Estimates for ideal, clean interfaces

{"formula": "Fm-3m Th(111) on P-3m1 ThCu2P2(0001)", "xc": "estimated r²SCAN+rVV10", "remark": "this method failed a lab check: work of separation", "work of separation [J/m²]": 2.39}
{"formula": "film of MgAg (111) on CuAu3 (100)", "xc": "estimated r²SCAN+rVV10", "work of separation [J/m²]": 2.86}
{"formula": "film of V2AlC (0001) on CoPt (001)", "xc": "estimated r²SCAN+rVV10", "work of separation [J/m²]": 5.5}
{"formula": "I4/mcm Co2B(211) on R-3m KLaO2(10-14)", "xc": "estimated r²SCAN+rVV10", "remark": "this method failed a lab check: work of separation", "work of separation [J/m²]": 1.02}
{"formula": "Al(111) on InTaO4(010) (wolframite structure)", "xc": "estimated r²SCAN+rVV10", "remark": "this method failed a lab check: a work of adhesion's change between two substrates", "work of separation [J/m²]": 1.74}
{"formula": "film of Th (111) on Mg (10-10)", "xc": "estimated r²SCAN+rVV10", "work of separation [J/m²]": 1.77}
{"formula": "Al-terminated 312 MAX-structured Ti3AlC2 (0001) with a Ba (110) overlayer", "xc": "estimated r²SCAN+rVV10", "remark": "this method has passed no lab check, and failed one on pairs that react", "work of separation [J/m²]": 1.6}
{"formula": "Ta(110) on ZnWO4(010) (wolframite structure)", "xc": "estimated r²SCAN+rVV10", "remark": "this method failed a lab check: a work of adhesion's change between two substrates", "work of separation [J/m²]": 2.17}
{"formula": "I4/mmm MoSi2(110) on Fd-3m LiZn(111)", "xc": "estimated r²SCAN+rVV10", "work of separation [J/m²]": 1.9}
{"formula": "B-terminated aluminium diboride-structured AlB2 (0001) with an AgMg (110) overlayer", "xc": "estimated r²SCAN+rVV10", "remark": "this method has passed no lab check, and failed one on pairs that react", "work of separation [J/m²]": 2.43}
{"formula": "film of Y3TaO7 (100) on BaZnF4 (010)", "xc": "estimated r²SCAN+rVV10", "work of separation [J/m²]": 1.16}
{"formula": "Fddd TiSi2(111) on Fm-3m Pd(111)", "xc": "estimated r²SCAN+rVV10", "work of separation [J/m²]": 4.09}
{"formula": "film of Th (100) on YSe (100)", "xc": "estimated r²SCAN+rVV10", "work of separation [J/m²]": 1.29}
{"formula": "film of ThGe (100) on NiSb (10-11)", "xc": "estimated r²SCAN+rVV10", "work of separation [J/m²]": 2.34}
{"formula": "film of Ir (110) on Ru7B3 (10-10)", "xc": "estimated r²SCAN+rVV10", "work of separation [J/m²]": 5.19}
{"formula": "B-terminated aluminium diboride-structured MgB2 (10−14) with a Na (110) overlayer", "xc": "estimated r²SCAN+rVV10", "remark": "this method has passed no lab check, and failed one on pairs that react", "work of separation [J/m²]": 1.11}
{"formula": "P63/mcm Hf5Si3(10-11) on Im-3m Ta(110)", "xc": "estimated r²SCAN+rVV10", "work of separation [J/m²]": 3.93}
{"formula": "film of AgYTe2 (001) on RuGe (100)", "xc": "estimated r²SCAN+rVV10", "work of separation [J/m²]": 1.31}
{"formula": "Fm-3m Ir(100) on Cmc21 Bi2SiO5(100)", "xc": "estimated r²SCAN+rVV10", "remark": "this method failed a lab check: work of separation", "work of separation [J/m²]": 2.38}
{"formula": "Im-3m W(110) on Cmc21 HfGeTe4(010)", "xc": "estimated r²SCAN+rVV10", "remark": "this method failed a lab check: work of separation", "work of separation [J/m²]": 1.85}
{"formula": "film of HfMo2 (110) on LaGa2 (0001)", "xc": "estimated r²SCAN+rVV10", "work of separation [J/m²]": 3.78}
{"formula": "film of TaB2 (0001) on CoSn (10-10)", "xc": "estimated r²SCAN+rVV10", "work of separation [J/m²]": 4.41}
{"formula": "film of AgGaS2 (101) on LaYO3 (001)", "xc": "estimated r²SCAN+rVV10", "work of separation [J/m²]": 1.41}
{"formula": "Pb(001) on C-ended WC(0001) (tungsten carbide structure)", "xc": "estimated r²SCAN+rVV10", "remark": "this method has passed no lab check, and failed one on pairs that react", "work of separation [J/m²]": 2.15}